All results below come from a machine-learned surrogate that estimates what the named method would give; none is a calculation or measurement. Some random noise has been added.

Turning to RuAl(110) in contact with B-terminated ZrB2(0001) across an interface containing titanium at 7.3 atoms per nm² (remark: not checked against measurements), the surrogate r2SCAN relaxed film-substrate work of separation amounts to 3.8 J/m2.
Surrogate r2SCAN relaxed adhesion energy (work per area to split the interface, minimized over which surface keeps the impurity) for Ni(001)/PtCoO2(01-12) with 1.4e15 sulfur atoms per square centimetre between film and substrate (remark: not checked against measurements): 0.55 J/m2.
Q: What is the surrogate HSE06 binding energy for neutral pair from neutral constituents (positive = bound) for Ag on Zn's site next to Si on Zn's site in wurtzite ZnO (P63mc)? A: 3.2 eV.
For a layer of Sb(0001) on a substrate of Mo-terminated SrMoO3(001) with a sheet density of 6.4e14 fluorine atoms per cm² sandwiched between them (remark: not checked against measurements), the surrogate r2SCAN relaxed work of separation is 0.1 J/m2.
For reference, the surrogate r2SCAN segregation energy (best interface site versus semiconductor bulk, negative values favour pile-up) for carbon substituting for Ge in the interfacial region of Pt3Si/Ge(001) (remark: an idealized interface) is -0.1 eV.
According to surrogate r2SCAN, the segregation energy (best interface site versus semiconductor bulk, negative values favour pile-up) for one arsenic atom in place of a host Ge atom at the interface of amorphous Lu0.8Nb0.2O1.7 on Ge(001) (remark: an idealized interface; a learned potential made the glass) equals about -0.1 eV.
Estimated complex binding energy (energy released on pairing) for neutral pair from neutral constituents for the O-Li pair (O_P–Li_i) in indium(III) phosphide (surrogate HSE06): 0.7 eV.
If surrogate r2SCAN is used for the NbGe2/Si(110) interface with the Ni_i defect (remark: an idealized interface), the resulting interfacial segregation energy (energy at the preferred interface site, taking the semiconductor interior as zero) is -1.6 eV.
The surrogate r2SCAN number for the interfacial work of separation of a film of Ta(110) on WSi2(101) with oxygen at an areal density of 5.6 nm^-2 at the interface (remark: not checked against measurements) is 1.8 J/m2.
Here the binding energy (positive if they attract) (between neutral defects) for the complex formed by a vanadium interstitial defect and substitutional Zn in germanium is given by surrogate HSE06 as about 1.89 eV.
Going by surrogate HSE06, the binding energy (positive if they attract) (between neutral defects) for interstitial Pt next to interstitial vanadium in 3C-SiC (F-43m) should be about 2.30 eV.
In surrogate r2SCAN, the solute segregation energy (energy with the dopant at its preferred interface site less that with it in the semiconductor) associated with amorphous SnO2 on Si(001) with interstitial hafnium at the interface (remark: an idealized interface; a learned potential made the glass) is -5.8 eV.
According to surrogate r2SCAN, the best-site segregation energy for the aluminum interstitial at the plane of contact between TaV2 and Si(110) (remark: an idealized interface) equals -3.46 eV.
